Estimates from a network trained on simulations (not calculations).

crystal; space group; system; method; remark; result
tetragonal CaLa2Cu2ZnSb4; I-42d; -; ML-r2SCAN; -; rigidity modulus 35.5 GPa
orthorhombic Mg2Fe2O7; Imma; evaluated at temperature T = 300 K; ML-r2SCAN+U; -; monoisotopic lattice thermal conductivity 4.5 W/mK
orthorhombic VFe2Pt6; Fmmm; -; ML-r2SCAN; -; plasma frequency 4.92 eV
ScCu on amorphous ZrO2 with 4.5 O/nm² between them; -; -; ML-r2SCAN; a learned potential made the glass; unrelaxed W_sep 4.35 J/m^2
rhombohedral SrGeBr6; R-3m; Y_Sr defect, under the most favorable growth conditions for the defect; ML-r2SCAN with HSE06 band edges; further charges may be stable; defect formation energy E^f for a mid-gap Fermi level 0.27 eV
monoclinic Ba3SrU2O9; C2; (100) facet; ML-r2SCAN+U; -; VBM depth below vacuum 2.84 eV
tetragonal Cs3Au2Br; P4/mmm; (101) facet; ML-r2SCAN; -; VBM depth below vacuum 3.92 eV
amorphous Ta69Te26Y5 oxide; -; -; ML-r2SCAN+rVV10; a learned potential made the glass; dens. 6.90 g cm⁻³